Approximate values from a learned model for known or invented materials (not first-principles results).

Sr₂MnGaO₅ (Ima2), point defect v_O×, O-rich limit; ML-r²SCAN+U; total magnetic moment change ΔM 1.91 μ_B
La₃Mn₂Ga₉ (Immm); ML-DFT (r2SCAN); Fermi-surface rms average of vF 3.38 ×10⁵ m/s
MgZnAl₄As₄Te₂ (Pmn2₁); ML-DFT (r2SCAN); electron effective mass me* along the c direction 0.55 mₑ
ScLiS (P3m1); ML-r²SCAN+rVV10; formation enthalpy with spin-orbit coupling -1.43 eV/atom
GaAl7N8 (Cm); ML-DFT (r2SCAN); r2SCAN band gap without spin-orbit coupling 4.62 eV
Ca5Si2B8 (P4/mbm); ML-DFT (r2SCAN); ρλ product along the best axis 23.6 ×10⁻¹⁶ Ω m²
TlYGeS₄ (P2₁/m); ML-r²SCAN+rVV10 shifted to the HSE06 gap; ideal solar cell efficiency for a 0.5 μm thick absorber with direct absorption only 2.3 %
Ti(0001)/SiO₂(101) (α-cristobalite type) interface; ML-r²SCAN+rVV10 (remark: this method failed a lab check); contact angle 130 degrees